# Output of a DFT surrogate for materials that may not exist

[ML-r²SCAN+rVV10] amorphous Y65B18Al17 oxide (remark: a learned potential made the glass): modulus of elasticity = 109 GPa
[ML-DFT (r2SCAN)] amorphous Fe56B41Ni3 (remark: a learned potential made the glass; the modulus is about 15% above a fully relaxed glass's): modulus of elasticity = 227 GPa
[ML-r²SCAN+rVV10] amorphous P2O5-TeO2-La2O3 (43.8 mol% TeO2 and 10.2 mol% La2O3, balance P2O5) (remark: a learned potential made the glass): modulus of elasticity = 50.6 GPa
[ML-r²SCAN+rVV10] amorphous ZnO-In2O3-Ga2O3-SnO2 (15.1 mol% SnO2, 14.5 mol% In2O3 and 11.3 mol% Ga2O3, balance ZnO) (remark: a learned potential made the glass): modulus of elasticity = 105 GPa
[ML-DFT (r2SCAN)] amorphous Co74B26 (remark: a learned potential made the glass; the modulus is about 15% above a fully relaxed glass's): modulus of elasticity = 192 GPa
[ML-r²SCAN+rVV10] amorphous Te73Sc13Ga8In6 (remark: a learned potential made the glass): modulus of elasticity = 24.9 GPa
[ML-DFT (r2SCAN)] amorphous Co81Nb15Y4 (remark: a learned potential made the glass; the modulus is about 15% above a fully relaxed glass's): modulus of elasticity = 144 GPa
[ML-r²SCAN+rVV10] amorphous Ti86Ca14 oxide (remark: a learned potential made the glass): modulus of elasticity = 115 GPa
[ML-r²SCAN+rVV10] amorphous Si0.53Al0.31Y0.16O1.4N0.25 (remark: a learned potential made the glass): modulus of elasticity = 112 GPa
[ML-r²SCAN+rVV10] amorphous Nb2O5-SiO2-TiO2 (38.3 mol% SiO2 and 19.9 mol% TiO2, balance Nb2O5) (remark: a learned potential made the glass): modulus of elasticity = 67 GPa
[ML-r²SCAN+rVV10] amorphous Ti75Y25 oxide (remark: a learned potential made the glass): modulus of elasticity = 123 GPa
[ML-DFT (r2SCAN)] amorphous Ni91B5Al4 (remark: a learned potential made the glass; the modulus is about 15% above a fully relaxed glass's): modulus of elasticity = 126 GPa
[ML-r²SCAN+rVV10] amorphous Te46P40Sb14 (remark: a learned potential made the glass): modulus of elasticity = 22.8 GPa
[ML-r²SCAN+rVV10] amorphous La59Al18Cu18In5 oxide (remark: a learned potential made the glass): modulus of elasticity = 84 GPa
[ML-r²SCAN+rVV10] amorphous B2O3-TiO2 (46 mol% B2O3, balance TiO2) (remark: a learned potential made the glass): modulus of elasticity = 60 GPa
[ML-r²SCAN+rVV10] amorphous Se51S30Zr19 (remark: a learned potential made the glass): modulus of elasticity = 23.2 GPa
[ML-r²SCAN+rVV10] amorphous S71Co29 (remark: a learned potential made the glass): modulus of elasticity = 37.9 GPa
[ML-r²SCAN+rVV10] amorphous GeO2-HfO2-Bi2O3 (46 mol% HfO2 and 7 mol% Bi2O3, balance GeO2) (remark: a learned potential made the glass): modulus of elasticity = 87 GPa
[ML-DFT (r2SCAN)] amorphous Co68B19Fe13 (remark: a learned potential made the glass; the modulus is about 15% above a fully relaxed glass's): modulus of elasticity = 177 GPa
[ML-r²SCAN+rVV10] amorphous Hf0.6La0.32Si0.08O0.86N0.65 (remark: a learned potential made the glass): modulus of elasticity = 119 GPa
[ML-r²SCAN+rVV10] amorphous Sn36In25Zn25Si14 oxide (remark: a learned potential made the glass): modulus of elasticity = 106 GPa
[ML-r²SCAN+rVV10] amorphous SiO2-Na2O-Al2O3 (23.3 mol% Na2O and 10 mol% Al2O3, balance SiO2) (remark: a learned potential made the glass): modulus of elasticity = 57 GPa
[ML-r²SCAN+rVV10] amorphous SiO2-B2O3-GeO2 (27.4 mol% B2O3 and 8.9 mol% GeO2, balance SiO2) (remark: a learned potential made the glass): modulus of elasticity = 41.9 GPa
[ML-r²SCAN+rVV10] amorphous Zr73B23H4 at 2.323 g/cm³ (remark: a learned potential made the glass): modulus of elasticity = 102 GPa
[ML-DFT (r2SCAN)] amorphous Fe57Co18P17C8 (remark: a learned potential made the glass; the modulus is about 15% above a fully relaxed glass's): modulus of elasticity = 155 GPa
[ML-DFT (r2SCAN)] amorphous Mo71P29 (remark: a learned potential made the glass; the modulus is about 15% above a fully relaxed glass's): modulus of elasticity = 197 GPa
[ML-r²SCAN+rVV10] amorphous Bi86Te14 oxide (remark: a learned potential made the glass): modulus of elasticity = 39.9 GPa
[ML-r²SCAN+rVV10] amorphous Se39S38Ge23 (remark: a learned potential made the glass): modulus of elasticity = 12.3 GPa
[ML-r²SCAN+rVV10] amorphous Ta0.82La0.18O1.57N0.5 (remark: a learned potential made the glass): modulus of elasticity = 109 GPa
[ML-r²SCAN+rVV10] amorphous Ir39Ti31Ge19Zr11 oxide (remark: a learned potential made the glass): modulus of elasticity = 91 GPa
[ML-r²SCAN+rVV10] amorphous ZnO-WO3-SiO2-MgO (16 mol% WO3, 16 mol% SiO2 and 12 mol% MgO, balance ZnO) (remark: a learned potential made the glass): modulus of elasticity = 77 GPa
[ML-r²SCAN+rVV10] amorphous Sc53Mo47 oxide (remark: a learned potential made the glass): modulus of elasticity = 78 GPa